Machine-learning estimates, not calculations

At the ML-predicted HSE06 level, the Te_O-F_i associate in m-HfO2 shows a binding energy E_b for Te_O⁰ + F_i⁻ → (Te_O-F_i)⁻ (positive = bound) of 0.77 eV. At the ML-HSE06 level, the Al_Si-Be_Si associate in β-SiC shows a binding energy E_b for Fermi energy at mid-gap (positive = bound) of -0.39 eV. At the ML-HSE06 level, the Ti_Al-Cu_i associate in corundum (Al2O3) shows a binding energy E_b for Fermi energy at the conduction band edge (positive = bound) of 0.59 eV. According to ML-HSE06, C on Si's site next to Ca on Si's site in alpha-quartz SiO2 (P3221) has a binding energy E_b for C_Si⁰ + Ca_Si⁰ → (C_Si-Ca_Si)⁰ (positive = bound) of 1.72 eV. At the ML-estimated HSE06 level, the Na_Zn-Cr_i associate in sphalerite ZnSe shows a binding energy E_b for Na_Zn⁻ + Cr_i⁰ → (Na_Zn-Cr_i)⁻ (positive = bound) of 0.18 eV. At the ML-HSE06 level, the C_i-Li_i associate in 2H-AlN shows a binding energy E_b for Fermi energy at the valence band edge (positive = bound) of -1.64 eV. At the ML-HSE06 level, the Ru_Ge-N_i associate in diamond-cubic Ge (Fd-3m, cubic) shows a binding energy E_b for Fermi energy at the valence band edge (positive = bound) of 0.73 eV. According to estimated HSE06, the Ba_Zr-C_Zr associate in monoclinic ZrO2 has a binding energy E_b for Fermi energy at the conduction band edge (positive = bound) of -0.41 eV. According to surrogate HSE06, the As_Si-Na_i associate in zinc-blende SiGe (chemically ordered alloy) has a binding energy E_b for Fermi energy at the valence band edge (positive = bound) of -0.34 eV. According to ML-predicted HSE06, Ba on Zr's site next to Si on Zr's site in HfZrO4 (Pc) (an ordered alloy) has a binding energy E_b for Ba_Zr⁰ + Si_Zr⁺ → (Ba_Zr-Si_Zr)⁺ (positive = bound) of 1.44 eV. At the ML-predicted HSE06 level, Sc on Zn's site next to interstitial Ni in wurtzite ZnO (P63mc) shows a binding energy E_b for Sc_Zn⁺ + Ni_i⁰ → (Sc_Zn-Ni_i)⁺ (positive = bound) of 0.07 eV. According to ML-HSE06, the N_O-Y_Si associate in sinoite (Si2N2O) has a binding energy E_b for N_O⁻ + Y_Si⁻ → (N_O-Y_Si)²⁻ (positive = bound) of -1.3 eV. At the estimated HSE06 level, the Al_Ga-Te_As associate in cubic GaAs shows a binding energy E_b for Al_Ga⁰ + Te_As⁺ → (Al_Ga-Te_As)⁺ (positive = bound) of -0.01 eV. According to ML-predicted HSE06, the Ga_Mg-Fe_i associate in MgO (Fm-3m, cubic) has a binding energy E_b for neutral defects (positive = bound) of 0.86 eV. At the estimated HSE06 level, Sr on Si's site next to interstitial N in diamond cubic Si (Fd-3m) shows a binding energy E_b for Fermi energy at mid-gap (positive = bound) of 1.65 eV. According to ML-predicted HSE06, La on B's site next to interstitial Mn in cubic BAs (F-43m) has a binding energy E_b for La_B⁰ + Mn_i⁺ → (La_B-Mn_i)⁺ (positive = bound) of 0.39 eV.